Estimates, from a fitted model

Columns: ML-estimated lattice constant a [Å]; ML-estimated thermal conductivity [W m⁻¹ K⁻¹]; ML-estimated average volume per atom [Å³ per atom]; ML-estimated hardness [gigapascals]
Si3W4Br (I4/mcm): 7.42 11.7 15.67 10
BaSi0.54Mn0.46O3 (R-3m, no. 166): 6.62 2.12 13.88 7.2
Cs8IrO6 (R-3, no. 148): 9.55 0.79 27.1 1.6
Re0.3W0.7C (Fm-3m, no. 225): 3.925 48.1 10.24 30
Cs2TbCl4 (I4/mmm, no. 139): 5.580 0.88 36.2 0.9
Rb3MnBr5 (I4/mcm, no. 140): 9.79 0.76 36.2 0.35
InBrO3 (R-3, no. 148): 6.93 2.03 16.31 2.4
Ca3CdFeO6 (R-3c, no. 167): 9.22 2.40 12.54 7.2